# ML estimates for possibly hypothetical materials

Task: estimate the ML-r2SCAN result for the interface between V5Si3 and InGaAs2(001).
Answer: areal energy density of the interface 1.3 J/m2

Q: What does ML-r2SCAN give for the interface between NiSb2 and AlGaSb2(110)?
A: The areal energy density of the interface is 0.7 J/m2.

Q: What does ML-r2SCAN give for VSb2 on O-terminated diamond(110)?
A: The areal energy density of the interface is -1.5 J/m2.

Q: What does ML-r2SCAN give for the interface between Fe3Si and Ge(111)?
A: The areal energy density of the interface is 1.9 J/m2.

Q: What does ML-r2SCAN give for PtSn on GaSb(001)?
A: The areal energy density of the interface is 0.5 J/m2.

Q: What does ML-r2SCAN give for Hf2Au on c-BN(001)?
A: The areal energy density of the interface is 2.2 J/m2.

Q: What does ML-r2SCAN give for the interface between Pt3Si and In2AsP(001)?
A: The areal energy density of the interface is 0.4 J/m2.

Q: What does ML-r2SCAN give for TiRh3 on ZnSe(001)?
A: The areal energy density of the interface is 0.6 J/m2.

Q: What does ML-r2SCAN give for the interface between Y3Si5 and AlP(110)?
A: The areal energy density of the interface is 0.2 J/m2.

Q: What does ML-r2SCAN give for the interface between Hf and diamond(111)?
A: The areal energy density of the interface is 1.7 J/m2.

Q: What does ML-r2SCAN give for the interface between NiAl and Ga2AsP(001)?
A: The areal energy density of the interface is 1.3 J/m2.

Task: estimate the ML-r2SCAN result for the interface between HfPt3 and AlGaAs2(001).
Answer: areal energy density of the interface 1.0 J/m2

Q: What does ML-r2SCAN give for NiSb2 on Si(001), with segregated Er?
A: The areal energy density of the interface is 0.4 J/m2.

Q: What does ML-r2SCAN give for VCoSi on InGaP2(110)?
A: The areal energy density of the interface is 1.5 J/m2.

Q: What does ML-r2SCAN give for Re on InAlP2(001)?
A: The areal energy density of the interface is 1.1 J/m2.

Task: estimate the ML-r2SCAN result for V3B2 on InGaP2(001).
Answer: areal energy density of the interface 0.8 J/m2

Q: What does ML-r2SCAN give for the interface between NbRh and AlGaAs2(110)?
A: The areal energy density of the interface is 0.6 J/m2.

Q: What does ML-r2SCAN give for the interface between CaSi and BAs(110)?
A: The areal energy density of the interface is -0.2 J/m2.

Q: What does ML-r2SCAN give for the interface between LaCu2 and β-Ga2O3(010)?
A: The areal energy density of the interface is -1.7 J/m2.

Q: What does ML-r2SCAN give for the interface between ScGa and InAs(110)?
A: The areal energy density of the interface is -0.6 J/m2.

Task: estimate the ML-r2SCAN result for the interface between Zr3Au and β-Ga2O3(-201).
Answer: areal energy density of the interface -4.3 J/m2

Task: estimate the ML-r2SCAN result for the interface between RhGa and CdSe(0001).
Answer: areal energy density of the interface 0.9 J/m2

Q: What does ML-r2SCAN give for ZrPd3 on InP(110)?
A: The areal energy density of the interface is 0.9 J/m2.

Q: What does ML-r2SCAN give for NbZn3 on ZnS(001)?
A: The areal energy density of the interface is 1.0 J/m2.

Task: estimate the ML-r2SCAN result for the interface between CoSi2 and Ga2AsP(110).
Answer: areal energy density of the interface 1.5 J/m2

Q: What does ML-r2SCAN give for the interface between Ta and AlGaN2(0001)?
A: The areal energy density of the interface is -0.4 J/m2.

Task: estimate the ML-r2SCAN result for the interface between IrSi and ZnSe(110).
Answer: areal energy density of the interface 1.7 J/m2

Q: What does ML-r2SCAN give for the interface between ZrAg and β-Ga2O3(001)?
A: The areal energy density of the interface is -3.2 J/m2.

Task: estimate the ML-r2SCAN result for the interface between Hf3Si2 and 6H-SiC(000-1).
Answer: areal energy density of the interface 1.8 J/m2

Q: What does ML-r2SCAN give for the interface between WB2 and InAs(001)?
A: The areal energy density of the interface is 1.8 J/m2.

Task: estimate the ML-r2SCAN result for the interface between RhGe and β-Ga2O3(100).
Answer: areal energy density of the interface 1.8 J/m2

Task: estimate the ML-r2SCAN result for the interface between Zr2Rh and InP(110).
Answer: areal energy density of the interface -0.9 J/m2